Approximate values from a learned model for known or invented materials.

1. amorphous SiO2/HfO2 with an oxide layer of 50% V and 50% Y, at 3.6×10¹⁴ cations/cm²: ML-r2SCAN (remark: a learned potential made the glass; this method failed a lab check; the HfO2 is largely crystalline) threshold shift -0.237 V
2. a-SiO₂/a-HfO₂ (oxide layer: 75% B + 25% C): ML-r2SCAN (remark: a learned potential made the glass; this method failed a lab check; the HfO2 is largely crystalline) threshold shift -0.285 V
3. amorphous SiO₂/HfO₂ gate stack with 3.6×10¹⁴ cations/cm² in its 50% Li–50% Zr oxide dipole layer: ML-r2SCAN (remark: a learned potential made the glass; this method failed a lab check; the HfO2 is largely crystalline) threshold shift -0.561 V
4. a-SiO₂/a-HfO₂ (oxide layer: 75% Na + 25% Dy): ML-r2SCAN (remark: a learned potential made the glass; this method failed a lab check; the HfO2 is largely crystalline) threshold shift -1.351 V